Machine-learning estimates for materials that may not exist (not first-principles results)

Calculations on Th2S(AsS4)2 (Cmce) with ML-r2SCAN meta-GGA yield a strongest infrared line's intensity of 729 km/mol. Calculations on PdSi2 (I4/mcm) with ML-r2SCAN meta-GGA yield a resistivity times mean free path along best axis of 11.6 ×10⁻¹⁶ Ω m². Calculations on orthorhombic Pd6K5Se (Immm) with ML-r2SCAN meta-GGA yield a sunlight absorbed by an opaque piece of 57.9 %. Calculations on orthorhombic Y3Co3Al2 (Cmcm) with ML-r2SCAN meta-GGA yield a least unscreened plasma energy over polarisations of 1.78 eV. Calculations on orthorhombic La6Y3Si4Ge8 (Cmcm) with ML-r2SCAN meta-GGA yield an interband ε2 (0.5 eV) of 51. Calculations on trigonal Y5Np3Bi2W7N18O18 (P-31c) with ML-r2SCAN meta-GGA yield a hole density of states mass of 6.6 m_e. With ML-r2SCAN+rVV10, we obtain for monoclinic K2RbSn6Br15 (P2/m) a Poisson ratio of 0.293. Calculations on TaVSi (P4/nmm) with ML-r2SCAN meta-GGA yield a resistivity times mean free path of 15.0 ×10⁻¹⁶ Ω m². With ML-r2SCAN meta-GGA, we obtain for tetragonal CrNiRh2 (I4/mmm) a highest plasma frequency of 5.62 eV. Calculations on monoclinic Nd4S3Br6 (C2/c) with ML-r2SCAN+rVV10 shifted to the HSE06 gap yield a direct absorption at 589 nm of 0.0 per μm. Calculations on AuGa2 on Si(111), with segregated Ge with ML-r2SCAN with HSE06 band edges (remark: this method failed a lab check) yield a hole barrier of 0.44 eV. With ML-r2SCAN + spin-orbit coupling, we obtain for monoclinic NaNbF6 (sodium hexafluoroniobate) (C2/m) a conduction spin splitting coefficient α of 0.0000 eV Å. With ML-r2SCAN meta-GGA, we obtain for tetragonal Y2RhZn (P4/mmm) a volume of 21.2 Å³ per atom. With ML-r2SCAN meta-GGA, we obtain for rhombohedral La3Sc2In12BiPd6 (R-3m) an elastic constant (C11) of 128 GPa. With ML-r2SCAN+rVV10, we obtain for trigonal Cs3KNa2Sb2 (P3m1) an electron mass (along c) of 0.204 m_e. Calculations on rhombohedral TeGa2TiO6 (R3) with ML-r2SCAN+U shifted to the HSE06 gap yield a refractive index at 589 nm (across c) of 2.39.